Surrogate-model predictions

Within ML-estimated r2SCAN+rVV10, a Ca3BN3(110)/SrCaSi(001) junction is found to have an ideal work of separation (W_sep) of 1.3 J m⁻².
Within ML-estimated r2SCAN+rVV10, a Li(110)/ThNiSn(100) junction (remark: this method failed a lab check: work of separation) is found to have an ideal work of separation (W_sep) of 1.4 J m⁻².
Within ML-estimated r2SCAN+rVV10, a CuAl2(101)/V3B2(110) junction is found to have an ideal work of separation (W_sep) of 4 J m⁻².
a LuIr2(100)/HgIn(11-20) junction was studied in ML-estimated r2SCAN+rVV10, where its ideal work of separation (W_sep) equals 2.7 J m⁻².
P63/mmc Na3Sb(0001) on Pm-3m LaAlO3(110) was studied in ML-estimated r2SCAN+rVV10, where its ideal work of separation (W_sep) equals 0.5 J m⁻².
Within ML-estimated r2SCAN+rVV10, C2/m Pt3Si(110) on Fd-3m NdPt2(111) is found to have an ideal work of separation (W_sep) of 4 J m⁻².
a Pa(101)/ScAlN2(100) [wurtzite (11-20)] junction was studied in ML-estimated r2SCAN+rVV10 (remark: this method failed a lab check: work of separation), where its ideal work of separation (W_sep) equals 3.1 J m⁻².
R-3m Sb(0001) on I-42m Cu2ZnGeS4(110) was studied in ML-estimated r2SCAN+rVV10 (remark: this method failed a lab check: work of separation), where its ideal work of separation (W_sep) equals 0.4 J m⁻².